Properties predicted by machine learning.

At the ML-r2SCAN with hybrid band edges level, ZnₓBa₁₋ₓO (x = 0.8) on Ge (remark: a learned potential made the glass; this method failed a lab check) shows a ΔEc (insulator relative to the semiconductor) of 0.6 eV.

At the ML model of the study of a defect (r2SCAN, against HSE06's band edges, with one trapped carrier's self-interaction removed) level, As on Se's site in Ac3InSe6 (Cmc21) (remark: further charges may be stable) shows a ΔHf of the defect at EF = E_VBM + Eg/2 in its most favorable growth limit of 1.2 eV.